At the ML-r2SCAN level, the (112) surface of InPd6Ru in P4/mmm, tetragonal shows a work function Φ of 4.87 eV.

According to ML-HSE06, a F_O center in cubic HfV2O7 in Pa-3, cubic (remark: further charges may be stable) has a (+/0) CTL above the VBM of 3.02 eV.